Estimated by a model fitted to DFT

compound  system  functional  migration energy [eV]
Al2O3  Mn_Al–V_Al pair in the +1 charge state, corundum  ML-estimated HSE06  2.92